Learned estimates of DFT results for materials that may not exist.

When Ni4 Ti1 [R-3m, no. 166] is calculated with ML-r2SCAN, the resistivity times mean free path is 17.5 ×10⁻¹⁶ Ω m².
When Am1 K2 O3 [C2/m, no. 12] is calculated with ML-r2SCAN, the resistivity times mean free path is 161 ×10⁻¹⁶ Ω m².
When Sr2FeReO6 [I4/m] is calculated with ML-r²SCAN+U, the resistivity times mean free path is 33.5 ×10⁻¹⁶ Ω m².
When Ca2Au3Ga2 [Cmcm] is calculated with ML-r2SCAN, the resistivity times mean free path is 19.5 ×10⁻¹⁶ Ω m².
When Zr8C7Te2 [P-3m1] is calculated with ML-r2SCAN, the resistivity times mean free path is 34.1 ×10⁻¹⁶ Ω m².
We ran ML-r2SCAN on In2 Os8 Sb1 [C2/m, no. 12] and found that its resistivity times mean free path is 16.9 ×10⁻¹⁶ Ω m².
When Al5 Cu1 Mg2 Pd2 Ta2 [R32, no. 155] is calculated with ML-r2SCAN, the resistivity times mean free path is 21.0 ×10⁻¹⁶ Ω m².
We ran ML-r2SCAN on Ga6 Ir7 Sc4 [Im-3m, no. 229] and found that its resistivity times mean free path is 20.5 ×10⁻¹⁶ Ω m².
We ran ML-r2SCAN on Al4 Ti1 Zr5 [P4/mmm, no. 123] and found that its resistivity times mean free path is 18.4 ×10⁻¹⁶ Ω m².
We ran ML-r2SCAN on C2 Ge2 Mn1 Sc3 [P3m1, no. 156] and found that its resistivity times mean free path is 22.9 ×10⁻¹⁶ Ω m².
When Fe3 Te8 V2 [Pbam, no. 55] is calculated with ML-r2SCAN, the resistivity times mean free path is 67 ×10⁻¹⁶ Ω m².
We ran ML-r2SCAN on Gd4CoInBi [Cmcm] and found that its resistivity times mean free path is 33.8 ×10⁻¹⁶ Ω m².
We ran ML-r2SCAN on Fe2 Pd5 Pt4 [R-3, no. 148] and found that its resistivity times mean free path is 14.4 ×10⁻¹⁶ Ω m².
We ran ML-r2SCAN on Gd3 Hf1 O1 [Pm-3m, no. 221] and found that its resistivity times mean free path is 21.6 ×10⁻¹⁶ Ω m².
When Cu1 Ni6 Zn5 [P2/m, no. 10] is calculated with ML-r2SCAN, the resistivity times mean free path is 11.3 ×10⁻¹⁶ Ω m².
When La4 Se4 Y1 [I4/m, no. 87] is calculated with ML-r²SCAN+rVV10, the resistivity times mean free path is 19.9 ×10⁻¹⁶ Ω m².